# A fitted model's guesses for possibly hypothetical materials (not first-principles results)

With ML-r²SCAN, quasi-harmonic to first order, we obtain for NbZn3 (Cmcm, orthorhombic) a mean linear thermal expansion coefficient at 300 K from r2SCAN of 12.2 ×10⁻⁶ K⁻¹.
With ML-r²SCAN, quasi-harmonic to first order, we obtain for Mn2Ni7Pd7 (P21, monoclinic) a mean linear thermal expansion coefficient at 300 K from r2SCAN of 12.7 ×10⁻⁶ K⁻¹.
Calculations on Co2ZnO4 (Cm, monoclinic) with ML-r²SCAN, quasi-harmonic to first order yield a mean linear thermal expansion coefficient at 300 K from r2SCAN of 6.1 ×10⁻⁶ K⁻¹.
With ML-r²SCAN, quasi-harmonic to first order, we obtain for PON (phosphorus oxynitride) (C2, monoclinic) a mean linear thermal expansion coefficient at 300 K from r2SCAN of 6.5 ×10⁻⁶ K⁻¹.
With ML-r²SCAN, quasi-harmonic to first order, we obtain for Cs6K6Sn2RuO12 (I-4, tetragonal) a mean linear thermal expansion coefficient at 300 K from r2SCAN of 21.9 ×10⁻⁶ K⁻¹.
With ML-r²SCAN, quasi-harmonic to first order, we obtain for LiAlV4Se9O3 (C2, monoclinic) a mean linear thermal expansion coefficient at 300 K from r2SCAN of 15.2 ×10⁻⁶ K⁻¹.
With ML-r²SCAN, quasi-harmonic to first order, we obtain for FeZrAl (P4/nmm, tetragonal) a mean linear thermal expansion coefficient at 300 K from r2SCAN of 9.2 ×10⁻⁶ K⁻¹.
Calculations on HoMo3PWS12 (C2/c) with ML-r²SCAN+rVV10 yield an average linear thermal expansion coefficient at 300 K of 9.9 ×10⁻⁶ K⁻¹.
With ML-r²SCAN+U, we obtain for MgFe2O4 (magnesium ferrite) (Cmc21, orthorhombic) an average linear thermal expansion coefficient at 300 K of 9.8 ×10⁻⁶ K⁻¹.
With ML-r²SCAN, quasi-harmonic to first order, we obtain for Sr6Ca2Ti45Ga8Au2 (Pm, monoclinic) a mean linear thermal expansion coefficient at 300 K from r2SCAN of 10.1 ×10⁻⁶ K⁻¹.
With ML-r²SCAN, we obtain for cooperite (platinum(II) sulfide) an average linear thermal expansion coefficient at 300 K of 4.0 ×10⁻⁶ K⁻¹.
Calculations on VPO5 (P-1) with ML-r²SCAN, quasi-harmonic to first order yield a mean linear thermal expansion coefficient at 300 K from r2SCAN of 12.2 ×10⁻⁶ K⁻¹.